Estimated by a model fitted to DFT

crystal & theory & remark & work of separation [J/m2] \\
\hline
hexagonal WC(10-10)/cubic V$_3$Si(100) interface & estimated r2SCAN+rVV10 & - & 5.3 \\
CsCl-type LiTl(110)/orthorhombic Nb$_2$B$_3$(010) interface & estimated r2SCAN+rVV10 & - & 2.2 \\
Hf(0001)/molybdite-type MoO$_3$(100) & estimated r2SCAN+rVV10 & this method failed a lab check: a work of adhesion's change between two substrates & 5 \\
orthorhombic K$_2$Se$_3$(100)/orthorhombic NaAlF$_4$(010) interface & estimated r2SCAN+rVV10 & - & 0.2 \\
P6/mmm TaB2(0001) on R-3m MoB2(10-14) & estimated r2SCAN+rVV10 & - & 5 \\
C15 NdMg$_2$(100)/cubic CdSe(100) interface & estimated r2SCAN+rVV10 & this method failed a lab check: work of separation & 2.2 \\
cubic ScAl$_3$(100)/cubic HfO$_2$(111) interface & estimated r2SCAN+rVV10 & this method failed a lab check: work of separation & 1.1 \\
cubic TiRu(110)/cubic Mo$_3$Si(110) interface & estimated r2SCAN+rVV10 & - & 4.6 \\
tetragonal Zr$_9$S$_2$(001)/hexagonal CdS(11-20) interface & estimated r2SCAN+rVV10 & this method failed a lab check: work of separation & 2.8 \\
CaFe2O4-type SrY$_2$O$_4$(001)/tetragonal GeO$_2$(110) interface & estimated r2SCAN+rVV10 & - & 1.2 \\
cubic BeSe(110)/orthorhombic LaYO$_3$(001) interface & estimated r2SCAN+rVV10 & - & 1.6 \\
palmierite-type Ba$_3$V$_2$O$_8$(0001)/monoclinic Nb$_2$O$_5$(100) interface & estimated r2SCAN+rVV10 & - & 0.4 \\
NaTl-type LiGa(100)/cubic BaSe(100) interface & estimated r2SCAN+rVV10 & this method failed a lab check: work of separation & 0.5 \\
C49 ZrSi$_2$(021)/delafossite PtCoO$_2$(01-12) interface & estimated r2SCAN+rVV10 & - & 2.5 \\
tetragonal MgSiAs$_2$(110)/orthorhombic InOF(100) interface & estimated r2SCAN+rVV10 & - & 2.5 \\
hexagonal MoSe$_2$(0001)/zinc-blende BeTe(100) interface & estimated r2SCAN+rVV10 & - & 0.3 \\
tetragonal TaO$_2$(100)/bcc Na(111) interface & estimated r2SCAN+rVV10 & - & 0.9 \\
cubic LaPb$_3$(110)/fluorite CaF$_2$(111) interface & estimated r2SCAN+rVV10 & this method failed a lab check: work of separation & 0.5 \\
Ce(001) on ZrSiO4(101) (zircon structure) & estimated r2SCAN+rVV10 & this method failed a lab check: a work of adhesion's change between two substrates & 1.9 \\
fcc Pt(111)/monoclinic In$_2$Ge$_2$O$_7$(010) interface & estimated r2SCAN+rVV10 & this method failed a lab check: work of separation & 1.5 \\
hexagonal Cr$_2$AlC(0001)/rhombohedral MgB$_9$N(0001) interface & estimated r2SCAN+rVV10 & this method failed a lab check: work of separation & 4.9 \\
tetragonal NbPd$_3$(101)/δ-Ni$_2$Si(100) interface & estimated r2SCAN+rVV10 & - & 4.8 \\
CsCl-type NdZn(111)/tetragonal V$_5$Si$_3$(101) interface & estimated r2SCAN+rVV10 & - & 3.2 \\
TaN(11-20) (P-62m)/MoSi2-type TaNi$_2$(001) interface & estimated r2SCAN+rVV10 & - & 3 \\
D03 Fe$_3$Si(111)/orthorhombic Cs$_2$Se$_3$(110) interface & estimated r2SCAN+rVV10 & this method failed a lab check: work of separation & 0.9 \\
P4/mmm FePt(001) on P63/mmc PtSn(10-10) & estimated r2SCAN+rVV10 & - & 2.8 \\
L21 Co$_2$FeAl(111)/tetragonal Ti$_5$Se$_4$(100) interface & estimated r2SCAN+rVV10 & - & 2.8 \\
orthorhombic PtSi(100)/orthorhombic PbZrO$_3$(011) interface & estimated r2SCAN+rVV10 & this method failed a lab check: work of separation & 2.1 \\
hexagonal Sm(0001)/orthorhombic Co$_2$Si(001) interface & estimated r2SCAN+rVV10 & - & 3.7 \\
orthorhombic CoB(210)/L12 HfIr$_3$(100) interface & estimated r2SCAN+rVV10 & - & 5.5 \\
R-3 ZnPtF6(01-12) on C2/c Nb2O5(100) & estimated r2SCAN+rVV10 & - & 0.7 \\
cubic Fe$_3$O$_4$(110)/fcc Ag(110) interface & estimated r2SCAN+rVV10 & - & 1.3 \\